Estimated by a model fitted to DFT

formula & space group & system & method & remark & result \\
\hline
corundum (alumina) & - & nitrogen–hydrogen complex (N$_\text{i}$–H$_\text{i}$) & surrogate hybrid DFT (HSE06) & shallow levels aren't counted & (2+/3+) charge transition level above the VBM 0.91 eV \\
GaAs (gallium arsenide) & - & lithium–vacancy complex (Li$_\text{i}$–V$_\text{As}$) & ML-predicted hybrid DFT (HSE06) & shallow levels aren't counted & (0/2+) charge transition level above the VBM 0.52 eV \\
AlN (aluminum nitride) & - & tin–manganese complex (Sn$_\text{Al}$–Mn$_\text{Al}$) & ML-estimated hybrid DFT (HSE06) & shallow levels aren't counted & (2-/0) charge transition level above the VBM 4.93 eV \\
4H-silicon carbide & - & oxygen–gold complex (O$_\text{i}$–Au$_\text{C}$) & ML-estimated hybrid DFT (HSE06) & shallow levels aren't counted & (3-/2-) charge transition level above the VBM 2.85 eV \\
quartz (silica) & No. 154 & antimony–bromine complex (Sb$_\text{Si}$–Br$_\text{O}$) & estimated hybrid DFT (HSE06) & shallow levels aren't counted & (0/2+) charge transition level above the VBM 2.88 eV \\
monoclinic hafnium oxide & - & nickel–niobium complex (Ni$_\text{i}$–Nb$_\text{Hf}$) & ML-estimated hybrid DFT (HSE06) & shallow levels aren't counted & (3-/2-) charge transition level above the VBM 5.63 eV \\
monoclinic ZrO2 & P21/c & La on Zr's site next to interstitial O & ML-predicted hybrid DFT (HSE06) & shallow levels aren't counted & (3-/-) charge transition level above the VBM 2.65 eV \\
α-quartz GeO2 & P3121 & S on O's site next to interstitial Cl & ML-estimated hybrid DFT (HSE06) & shallow levels aren't counted & (-/0) charge transition level above the VBM 3.67 eV \\
GaN (gallium nitride) & - & chromium–vacancy complex (Cr$_\text{i}$–V$_\text{Ga}$) & ML-estimated hybrid DFT (HSE06) & shallow levels aren't counted & (+/2+) charge transition level above the VBM 0.46 eV \\